Estimates, from a fitted model

ML-estimated bandgap [eV]:
CaGeAg$_2$S$_4$: 1.9
Ba$_2$Na$_4$ZnGe$_4$P$_6$: 1.4
PAg(ClO$_4$)$_2$: 4.2
rhombohedral K$_{0.98}$Cs$_{0.02}$TbO$_2$ (No. 166): 5.4
Ca$_2$RhNbO$_6$: 1.9
orthorhombic Zn$_2$In$_{0.2}$Ga$_{0.8}$TaN$_4$ (No. 31): 2.9
Ga$_4$SiS$_4$: 2.6
Li$_3$OI: 5.0
BaZnSiS$_{3.84}$O$_{0.16}$: 4.2
AgTaSiO$_5$: 3.9
Ba$_4$Sb$_3$O$_8$Cl: 3.2
RbYCdS$_3$: 3.2
YAsS$_3$: 2.0
Rb3P2AsS11: 2.6
H$_{42}$Se$_2$N$_3$C$_{18}$Cl$_9$: 3.6
Nd4Si3S12: 3.0
GaSnS: 1.2
Mn2C3O8: 5.3
CeP$_2$SbO$_8$: 3.4
S$_3$SeTi: 1.0
Nd$_4$TiO$_8$: 3.5
Ga0.54Sb1.46Se0.15: 0.59
monoclinic CrF$_{0.75}$Cl$_{2.25}$ (No. 12): 2.5
Pmmm NdEuCo2O5: 1.8
Mg$_2$Te$_{2.55}$Ir$_{0.45}$O$_8$: 2.5
BaLa4Sn0.06Ti3.94O15: 3.9
Bi1.16Sb0.84Te2S: 0.29
Mg$_{0.38}$Ga$_{1.62}$O$_3$: 5.2
LiCrSb$_2$Se$_6$: 0.65
Tb(InSe$_2$)$_3$: 1.0
Tm$_4$Ti$_3$Zn$_6$S$_2$O$_{16}$: 2.7
orthorhombic Cd$_3$Gd$_6$S$_{10}$I (No. 62): 2.6